Learned estimates of DFT results for possibly hypothetical materials (not simulated directly):

We ran ML-r2SCAN+rVV10 with HSE06 band edges on Fm-3m CdF2(110) on Fm-3m PbSe(100) and found that its E_v(CdF2) - E_v(PbSe) is -4.62 eV. When R-3m LiCoO2(10-14) on Fm-3m CaF2(110) is calculated with ML-r2SCAN+rVV10 with HSE06 band edges, the E_v(LiCoO2) - E_v(CaF2) is 3.54 eV.